fluorite CaF₂ (110) with a hexagonal NbSe₂ (0001) overlayer was studied in ML-r2SCAN+rVV10 (remark: this method failed a lab check), where its ideal work of separation (W_sep) equals 0.30 J m⁻².
Within ML-r2SCAN+rVV10, orthorhombic V₂B₃ (010) with a hexagonal Na₃Sb (101̄1) overlayer (remark: this method failed a lab check) is found to have an ideal work of separation (W_sep) of 1.47 J m⁻².
Within ML-r2SCAN+rVV10, tetragonal BaSe₃ (100) with a tetragonal Pd₄S (110) overlayer (remark: this method failed a lab check) is found to have an ideal work of separation (W_sep) of 1.98 J m⁻².
cubic BaSnO₃ (110) with a tetragonal GeO₂ (101) overlayer was studied in ML-r2SCAN+rVV10 (remark: this method failed a lab check), where its ideal work of separation (W_sep) equals 1.79 J m⁻².
Within ML-r2SCAN+rVV10, cubic ZnSe (111)A with an orthorhombic YGe (001) overlayer, lattice match 2 (remark: this method failed a lab check) is found to have an ideal work of separation (W_sep) of 1.20 J m⁻².
Fddd TiSi2(001) on P4/nmm BiOCl(001) was studied in ML-r2SCAN+rVV10 (remark: this method failed a lab check), where its ideal work of separation (W_sep) equals 0.49 J m⁻².
Within ML-r2SCAN+rVV10, cubic NdB₆ (111) with a tetragonal TaO₂ (100) overlayer (remark: this method failed a lab check) is found to have an ideal work of separation (W_sep) of 1.41 J m⁻².
Within ML-r2SCAN+rVV10, chalcopyrite CuInTe₂ (110) with a cubic LiCl (100) overlayer (remark: this method failed a lab check) is found to have an ideal work of separation (W_sep) of 0.18 J m⁻².
cubic GaAs (111)B with a cubic K₂O (111) overlayer was studied in ML-r2SCAN+rVV10 (remark: this method failed a lab check), where its ideal work of separation (W_sep) equals 1.18 J m⁻².
orthorhombic As₂SO₆ (001) with a hexagonal TaSi₂ (101̄1) overlayer was studied in ML-r2SCAN+rVV10 (remark: this method failed a lab check), where its ideal work of separation (W_sep) equals 0.53 J m⁻².
Within ML-r2SCAN+rVV10, cubic InAs (100) with a cubic CaTe (100) overlayer (remark: this method failed a lab check) is found to have an ideal work of separation (W_sep) of 0.69 J m⁻².
cubic Xe (111) with a hexagonal TlInS₂ (101̄0) overlayer was studied in ML-r2SCAN+rVV10 (remark: this method failed a lab check), where its ideal work of separation (W_sep) equals 0.15 J m⁻².
Within ML-r2SCAN+rVV10, I4/mmm NbPd3(001) on P63/mcm Y5Ge3(10-10) (remark: this method failed a lab check) is found to have an ideal work of separation (W_sep) of 3.53 J m⁻².
P-3m1 ZrTe2(0001) on I41/amd CaAg2O2(100) was studied in ML-r2SCAN+rVV10 (remark: this method failed a lab check), where its ideal work of separation (W_sep) equals 0.57 J m⁻².
I4/mmm In(001) on Cc Cu2SnS3(010) was studied in ML-r2SCAN+rVV10 (remark: this method failed a lab check), where its ideal work of separation (W_sep) equals 0.88 J m⁻².
Within ML-r2SCAN+rVV10, hexagonal WN (0001) with a monoclinic TaSe₃ (101̄) overlayer (remark: this method failed a lab check) is found to have an ideal work of separation (W_sep) of 2.12 J m⁻².
Within ML-r2SCAN+rVV10, rhombohedral CsICl₂ (123̄2) with a cubic AuZn (110) overlayer (remark: this method failed a lab check) is found to have an ideal work of separation (W_sep) of 0.67 J m⁻².
I41/amd LuPO4(100) on Fm-3m LiCl(100) was studied in ML-r2SCAN+rVV10 (remark: this method failed a lab check), where its ideal work of separation (W_sep) equals 0.63 J m⁻².
P-421m BaSe3(101) on P21/c ZrO2(110) was studied in ML-r2SCAN+rVV10 (remark: this method failed a lab check), where its ideal work of separation (W_sep) equals 0.76 J m⁻².
Within ML-r2SCAN+rVV10, tetragonal TiGa₃ (101) with a cubic CoSi (100) overlayer (remark: this method failed a lab check) is found to have an ideal work of separation (W_sep) of 3.14 J m⁻².
Within ML-r2SCAN+rVV10, rock-salt NiO (100) with a trigonal CaI₂ (0001) overlayer (remark: this method failed a lab check) is found to have an ideal work of separation (W_sep) of 0.36 J m⁻².
P6/mmm ScB2(10-11) on Cc Cu2GeS3(010) was studied in ML-r2SCAN+rVV10 (remark: this method failed a lab check), where its ideal work of separation (W_sep) equals 2.09 J m⁻².
Within ML-r2SCAN+rVV10, tetragonal Fe₂B (001) with a tetragonal HgCdTe₂ (001) [zincblende (100)] overlayer (remark: this method failed a lab check) is found to have an ideal work of separation (W_sep) of 1.64 J m⁻².
Within ML-r2SCAN+rVV10, trigonal SiO₂ (101̄1) with a cubic Y₃Al₅O₁₂ (110) overlayer, lattice match 2 (remark: this method failed a lab check) is found to have an ideal work of separation (W_sep) of 3.16 J m⁻².
hexagonal Ho (0001) with a β′-TaRu (101) overlayer was studied in ML-r2SCAN+rVV10 (remark: this method failed a lab check), where its ideal work of separation (W_sep) equals 3.63 J m⁻².
Within ML-r2SCAN+rVV10, cubic InP (110) with a fcc Pt (100) overlayer (remark: this method failed a lab check) is found to have an ideal work of separation (W_sep) of 3.25 J m⁻².
Within ML-r2SCAN+rVV10, tetragonal Ba₂ZnN₂ (001) with a cubic TiC (100) overlayer (remark: this method failed a lab check) is found to have an ideal work of separation (W_sep) of 1.05 J m⁻².
Within ML-r2SCAN+rVV10, P63/mmc Hf(0001) on Cmcm CaTi2O4(001) (remark: this method failed a lab check) is found to have an ideal work of separation (W_sep) of 2.77 J m⁻².
Within ML-r2SCAN+rVV10, rhombohedral B₁₃C₂ (0001) with a fcc Pb (110) overlayer (remark: this method failed a lab check) is found to have an ideal work of separation (W_sep) of 1.94 J m⁻².
trirutile Bi₂MgO₆ (101) with a δ-NbN (100) overlayer was studied in ML-r2SCAN+rVV10 (remark: this method failed a lab check), where its ideal work of separation (W_sep) equals 4.93 J m⁻².
trigonal Co₂AlSi₂ (112̄0) with a hexagonal MgB₂ (101̄0) overlayer was studied in ML-r2SCAN+rVV10 (remark: this method failed a lab check), where its ideal work of separation (W_sep) equals 3.57 J m⁻².
Im-3m Li(110) on Fd-3m Ca2Nb2O7(110) was studied in ML-r2SCAN+rVV10 (remark: this method failed a lab check), where its ideal work of separation (W_sep) equals 1.44 J m⁻².